Formula, Symmetry, Theory, Total (electronic + ionic) dielectric constant
Ba4 Fe1 Na2 O14 U3, "Cmmm, No. 65", "ML-r2SCAN+U, with HSE06's ε∞", 21.0
Be3 Se1 Te2, "Cc, No. 9", ML-r2SCAN and r2SCAN+rVV10, 8.2
Ba3YRu2O9, P63/mmc, ML-r2SCAN and HSE06, 25.0
O12 Sc2 Sr1 Te4, "P-1, No. 2", ML-r2SCANh, 16.0
SrMnSiO5, C2/c, ML-r2SCAN+U, 16.9
Ca5 Cu5 Ga1 Hg2 S11, "P1, No. 1", ML-DFT-r2SCAN, 16.4
K2Al2Sb2O7, P-3m1, ML-DFT-r2SCAN, 7.1
SiBi8P8CF12, I4mm, ML-DFT-r2SCAN, 22.7
Ag2 Be1 Sn1 Te4, "P21, No. 4", ML-HSEsol, 11.2
Cu2 K1 O10 Se3 Y1, "Pnma, No. 62", ML-r2SCANh, 8.7
Ba8 Cu1 Ga4 O16 Zn3, "P-1, No. 2", ML-DFT-r2SCAN, 16.6
barium manganite, "P-6m2, No. 187", ML-DFT-r2SCAN, 20.4
Ga2 O7 Si2, "P21/c, No. 14", ML-DFT-r2SCAN, 8.0
Mg1 O6 Sr2 Te1, "I4/m, No. 87", ML-r2SCAN+U and HSE06, 14.3
Be3 O2 S1, "Cc, No. 9", ML-DFT-r2SCAN, 7.2
K2La2Hf4Te4S3O21, Pc, ML-r2SCANh, 15.7